Estimates from a network trained on simulations (not first-principles results):

Calculations on Al₄Ti₂Hf (I4/mmm, #139) with ML-r²SCAN, quasi-harmonic to first order yield a mean linear thermal expansion at 300 K by r2SCAN of 9.1 10⁻⁶/K.
With ML-r2SCAN, we obtain for glassy Fe₇₃Si₁₈Hf₉ (remark: a learned potential made the glass) a density of 8.09 g/cm³.
Calculations on amorphous Fe92Ta8 with ML-r2SCAN (remark: a learned potential made the glass) yield a formation energy of 0.13 eV/atom.
With ML-r²SCAN+rVV10, we obtain for P63/mmc Cr2AlC(10-10) on Fm-3m Rb2Se(110) (remark: this method failed a lab check) a work of separation of 0.66 J/m².